Machine-learning estimates, not calculations

When a complex of Be on the Hf sublattice and Al substituting for Hf at nearest-neighbour separation in monoclinic HfO2 is calculated with ML-HSE06 (remark: shallow levels aren't counted), the -1/-3 level, VBM-referenced is 1.99 eV. We ran surrogate HSE06 on the Si_B-Sn_B complex in BN in F-43m and found that its binding energy of the complex formed via Si_B(-1) + Sn_B(-1) → Si_B–Sn_B(-2) is 1.32 eV. We ran surrogate HSE06 on the N_Al-Sc_Al pair in wurtzite AlN and found that its binding energy of the complex formed via N_Al(+1) + Sc_Al(0) → N_Al–Sc_Al(+1) is 0.4 eV. When selenium in place of one tellurium atom paired with a silicon atom occupying a zinc site in zinc-blende ZnTe is calculated with estimated HSE06, the equilibrium binding energy at mid-gap is 0.21 eV. When the +2 state of Cr in interstitial configuration in SiGe in F-43m (ordered zinc-blende) is calculated with surrogate HSE06, the migration energy is 0.84 eV. We ran estimated HSE06 on Al substituting for Sn paired with substitutional Mg on the Sn sublattice in rutile SnO2 in P42/mnm and found that its neutral binding energy is 1.01 eV. When the K_Ge-S_O pair in rutile GeO2 in P42/mnm is calculated with ML-HSE06 (remark: shallow levels aren't counted), the ε(+4/+3) above the valence band maximum is 0.05 eV. We ran surrogate HSE06 on the Cu_W-H_i pair in 2H-WS2 in P63/mmc and found that its reaction energy gain for Cu_W(-2) + H_i(+1) → Cu_W–H_i(-1) is 1.7 eV. We ran ML-HSE06 on substitutional Ag on the Si site immediately neighbouring an interstitial O atom in β-Si3N4 and found that its stabilization energy of the pair in Ag_Si(-2) + O_i(0) → Ag_Si–O_i(-2) is 0.8 eV. When a complex of the Sb_Si substitutional defect and B occupying one Si site at nearest-neighbour separation in 4H-SiC is calculated with surrogate HSE06, the charge-neutral pair binding energy is 3.46 eV. We ran estimated HSE06 on a complex of silicon at a calcium site and a Si_Ca substitution in CaF2 in Fm-3m (remark: shallow levels aren't counted) and found that its thermodynamic 0/-2 level above the valence band is 8.21 eV. We ran ML-estimated HSE06 on the Ge_In-Sc_In complex in bixbyite In2O3 (remark: shallow levels aren't counted) and found that its location of ε(+2/+1) above the valence band edge is 0.24 eV. We ran estimated HSE06 on the Te interstitial [-2] in bixbyite Sc2O3 and found that its kinetic barrier to long-range diffusion is 1.78 eV. We ran surrogate HSE06 on Mo migration by the interstitial mechanism in GaSb in F-43m (zinc-blende, charge 0) and found that its long-range migration barrier is 1 eV. When the first-neighbour pair formed by a vacancy left by a missing N atom and a single Si atom replacing Ga in wurtzite GaN is calculated with ML-predicted HSE06, the binding energy (positive if they attract) (Si_Ga(+1) + v_N(-1) → Si_Ga–v_N(0)) is 0.29 eV. When substitutional silver on the silicon sublattice paired with a germanium atom occupying a silicon site in α-quartz SiO2 is calculated with surrogate HSE06, the binding energy (positive if they attract) (Ag_Si(0) + Ge_Si(0) → Ag_Si–Ge_Si(0)) is 0.28 eV.